# Predictions of a model fitted to DFT for materials that may not exist (not calculations)

ML-r²SCAN+rVV10 run on Ge2SeO in R3m finished: shear modulus = 18.8 GPa
ML-r2SCAN run on Mg3Zr4S7 in R3 finished: shear modulus = 63 GPa
ML-r²SCAN+rVV10 run on (CH4)8(CS2) in #1 finished: shear modulus = 4.24 GPa
ML-r²SCAN+rVV10 run on Au3 K3 Sb2 in #166 finished: shear modulus = 11.6 GPa